Bi2TeO6 (P21/c), neutral vacant O site (Va_{O}), O-rich regime / ML-r2SCAN+U / E_form: 2.5 eV
Ca3Mn2As2S2 (P63/mmc), neutral vacant S site (Va_{S}), S-rich regime / ML-r²SCAN / E_form: 5.2 eV
MgZn7Cd4Se12 (Cc), neutral Se vacancy, Se-rich / ML-r²SCAN / E_form: 3.2 eV
KAcSnMoS5 (P21/m), neutral vacant K site (Va_{K}), K-rich regime / ML-r²SCAN / E_form: 3.1 eV
La2Se2S (C2/m), neutral vacant La site (Va_{La}), La-rich regime / ML-r²SCAN / E_form: 8.4 eV
NaH2AsO4·H2O (P21/m), neutral vacant O site (Va_{O}), O-rich regime / ML-r²SCAN / E_form: 1.8 eV
SrSiN2 (Cmce), neutral vacant N site (Va_{N}), N-rich regime / ML-r²SCAN / E_form: 4.7 eV
ZrO(NO3)2 (Pc), neutral vacant Zr site (Va_{Zr}), Zr-rich regime / ML-r²SCAN / E_form: 15.0 eV
AuP (Pnma), neutral P vacancy, P-rich / ML-r²SCAN / E_form: 1.6 eV
Gd4Y2Zn2O11 (Pmma), neutral Gd vacancy, Gd-rich / ML-r²SCAN / E_form: 11.7 eV
YSe (R3m), neutral Se vacancy, Se-rich / ML-r2SCAN+rVV10 / E_form: 4.8 eV
CaMgPt2P2 (Ama2), neutral vacant Ca site (Va_{Ca}), Ca-rich regime / ML-r²SCAN / E_form: 3.9 eV
InSbO4 (P2/c), neutral Sb vacancy, Sb-rich / ML-r²SCAN / E_form: 11.5 eV
Nb2Sb2WO11 (P1), neutral vacant O site (Va_{O}), O-rich regime / ML-r²SCAN / E_form: 4.0 eV
Si2S3 (P21/m), neutral vacant Si site (Va_{Si}), Si-rich regime / ML-r²SCAN / E_form: 1.1 eV
AgCu7In8S16 (I-4), neutral vacant S site (Va_{S}), S-rich regime / ML-r²SCAN / E_form: 2.2 eV